Approximate values: calculated results with some random noise added.

The Ec − ε(+1/+2) for substitutional lanthanum on the zirconium site in monoclinic HfZrO4 (Pc, monoclinic, ordered alloy phase) (remark: the host may rearrange around La_Zr(+1); the host may rearrange around La_Zr(+2)), according to approximate hybrid DFT (HSE06), is about 5.65 eV.
Modelling a pair made of oxygen on the nitrogen site and substitutional carbon on the nitrogen site in orthorhombic Si2N2O (Cmc21, orthorhombic) (remark: C_N–O_N(0) has rearranged away from the named sites) with approximate hybrid DFT (HSE06), one finds that the donor ionization energy (0/+1) is 4.7 eV.
The approximate hybrid DFT (HSE06) result for the Ec − ε(+1/+2) of an oxygen vacancy in bixbyite Sc2O3 is about 2.2 eV.
Within the approximate hybrid DFT (HSE06) approximation, the donor ionization energy (0/+1) for a pair made of a substitutional selenium impurity and a substitutional arsenic impurity in Si takes the value -0.1 eV.
The approximate hybrid DFT (HSE06) prediction for the Ec − ε(-3/-2) of Si vacancy in beta-Si3N4 (P63/m) (remark: v_Si can rearrange into a lower defect) is 3.14 eV.
In the approximate hybrid DFT (HSE06) description of a pair made of substitutional niobium on the tungsten site and substitutional nitrogen on the sulfur site in 2H-WS2 (P63/mmc, hexagonal), the Ec − ε(-1/0) is about 1.74 eV.
Next is Sc on Hf's site next to interstitial F in monoclinic HfO2 (P21/c) (remark: Sc_Hf–F_i(0) can rearrange into a lower defect; the host may rearrange around Sc_Hf–F_i(0); the host may rearrange around Sc_Hf–F_i(-1); Sc_Hf–F_i can rearrange into a lower defect), where approximate hybrid DFT (HSE06) puts the Ec − ε(-1/0) at 4.60 eV.
Using approximate hybrid DFT (HSE06), we find that the donor ionization energy (0/+1) for N on O's site next to a vacancy of O in monoclinic ZrO2 (P21/c) is about 1.22 eV.
In the case of Si on La's site next to a vacancy of La in hexagonal La2O3 (P-3m1) (remark: the host may rearrange around Si_La–v_La(-4); Si_La–v_La(-4) may not be converged; Si_La–v_La can rearrange into a lower defect), the Ec − ε(-4/-2) from approximate hybrid DFT (HSE06) is 0.4 eV.
For a system consisting of a pair made of substitutional tin on the indium site and substitutional silicon on the indium site in InP (remark: at or just beyond a band edge in HSE06), the approximate hybrid DFT (HSE06) Ec − ε(+1/+2) is about 0.07 eV.
Note on a divacancy (V2) in diamond (C): Ec − ε(-2/-1) with approximate hybrid DFT (HSE06) is about 2.56 eV.
